Surrogate-model predictions

With estimated r2SCAN+rVV10, we obtain for ZrGe2(021) deposited on Sb2Te(0001) a work of separation of 0.74 J/m². Calculations on NdPdBi(110) deposited on ZnTe(110) with estimated r2SCAN+rVV10 yield a work of separation of 0.93 J/m². With estimated r2SCAN+rVV10, we obtain for NaTlO2(10-14) deposited on Au2O3(100) a work of separation of 0.96 J/m². With estimated r2SCAN+rVV10, we obtain for a Cu3Au(111) coating on corundum-type In2O3(11−20) (remark: this method failed a lab check: a work of adhesion's change between two substrates) a work of separation of 1.29 J/m². Calculations on I4/mmm MoSi2(110) on P63/mmc V2GaC(0001) with estimated r2SCAN+rVV10 yield a work of separation of 5.2 J/m². Calculations on a CuAu(101) coating on CoSi2(110) with estimated r2SCAN+rVV10 (remark: this method has passed no lab check, and failed one on pairs that react) yield a work of separation of 2.65 J/m². With estimated r2SCAN+rVV10, we obtain for Cmcm TaB(010) on Pm-3m SrTiO3(110) (remark: this method failed a lab check: work of separation) a work of separation of 2.85 J/m². With estimated r2SCAN+rVV10, we obtain for Mo(110) deposited on Cu2ZnGeSe4(101) (remark: this method failed a lab check: work of separation) a work of separation of 2.83 J/m². Calculations on SrNbO3(100) deposited on RbCaF3(110) with estimated r2SCAN+rVV10 (remark: this method failed a lab check: work of separation) yield a work of separation of 0.86 J/m². With estimated r2SCAN+rVV10, we obtain for ScAl3(100) deposited on Ba3SnO(100) a work of separation of 1.4 J/m². With estimated r2SCAN+rVV10, we obtain for Pm-3m NbIr3(110) on Fm-3m Au(111) a work of separation of 3.35 J/m². With estimated r2SCAN+rVV10, we obtain for ZnSe(100) deposited on Sb2Se3(100) a work of separation of 0.38 J/m². With estimated r2SCAN+rVV10, we obtain for SrTl(111) deposited on AlPO4(0001) (remark: this method failed a lab check: work of separation) a work of separation of 1.78 J/m². With estimated r2SCAN+rVV10, we obtain for CuAl(001) deposited on PaIr3(100) a work of separation of 5.6 J/m². Calculations on ZnTe(110) deposited on RbSmO2(0001) with estimated r2SCAN+rVV10 yield a work of separation of 0.23 J/m². With estimated r2SCAN+rVV10, we obtain for Fm-3m HfC(100) on Fm-3m Rb2TeCl6(100) (remark: this method failed a lab check: work of separation) a work of separation of 0.3 J/m².